Rough figures, taken from calculations and perturbed at random.

As for the complex formed by a missing calcium atom and a fluorine interstitial in fluorite CaF2 (remark: the host may rearrange around v_Ca(0)), the E_b (neutral defects, isolated defects minus complex) with approximate HSE06 comes out at about 1.14 eV.
According to approximate r2SCAN (VASP, relaxed, k points: 4), the dopant segregation energy referenced to the bulk for As_Si at the a-Ni0.50Si0.50/Si contact (plane 2, site 1, 4 Si neighbours, sample 3) equals about -0.98 eV.
The predicted E_b (neutral defects, isolated defects minus complex) for N on O's site next to a vacancy of O in ZrSiO4 (I41/amd), using approximate HSE06, is about 1.69 eV.
In the case of As in place of Ge or Si at the interface of Si0.75Ge0.25 on Si(001) (1.69×10¹⁴ per cm²) (remark: the alloy is an ordered stand-in), the ΔE for impurity transfer (bulk Si → bulk Si0.75Ge0.25) from approximate HSE06 is -0.06 eV.
Approximate r²SCAN predicts the E_b (N_O^{0} + v_O^{+2} -> (N_O–v_O)^{+2}, isolated defects minus complex) for the complex formed by substitutional nitrogen on the oxygen site and a missing oxygen atom in monoclinic Ga2O3 to be about -0.05 eV.
With the approximate HSE06 functional, the metastable transition level ε(0/+1) measured down from the CBM for substitutional oxygen on the nitrogen site in β-Si3N4 works out to about 1.56 eV.
The entry for Si substituting for Al, Ga or In at the In0.5Al0.5P/In0.5Ga0.5P(001) interface (1.55×10¹⁴ atoms/cm²) records the approximate r²SCAN E(In site, 8th atomic layer of In0.5Ga0.5P) − E(main interface site) as -0.03 eV.
For the interface segregation energy with respect to a bulk-like site in Si0.5Ge0.5 of an interstitial H atom at the Si0.5Ge0.5-on-Si(110) interface (1.19×10¹⁴ atoms/cm²) (remark: the alloy is an ordered stand-in), approximate r²SCAN yields -0.05 eV.
In the case of the complex formed by substitutional aluminum on the hafnium site and a missing oxygen atom in m-HfO2, the transition level ε(-1/0) measured from the VBM from approximate HSE06 is about 4.70 eV.
